In place of calculations or measurements, all entries below give a machine-learned model's estimate of what the named method would yield. Some random noise has been added.

The interfacial work of separation obtained with ML-predicted r2SCAN+rVV10 for the Pd(001)/rutile-type TiO2(110) interface after the addition of N at 3/4 monolayer coverage (remark: this method failed a lab check: a work of adhesion's change between two substrates) is 0.3 J/m2.
For the relaxed work of separation (impurity left on the energetically preferred surface) for the Mg(0001)/B-ended aluminium diboride-type MgB2(0001) interface after the addition of C impurities at 1.1e15 cm⁻² (remark: not checked against measurements), the ML-predicted r2SCAN value is 2.1 J/m2.
The predicted work of adhesion (energy per area to part the interface into relaxed surfaces, leaving the impurity where the energy is lower) for a layer of W(110) on a substrate of Sc2O3(110) (bixbyite structure) with S impurities at 8.8e14 cm⁻² sandwiched between them (remark: this method failed a lab check: a work of adhesion's change between two substrates), using ML-predicted r2SCAN+rVV10, is about 0.6 J/m².
The ML-predicted r2SCAN+rVV10 functional places the interfacial work of separation (both surfaces relaxed, impurity retained by the one that binds it more strongly) for the Sb(0001)/Ta-ended Ta2N(0001) (ε-Fe2N structure) stack with S at 0.89 monolayer coverage between the layers (remark: this method has passed no lab check, and failed one on pairs that react) at about 0.86 J/m².
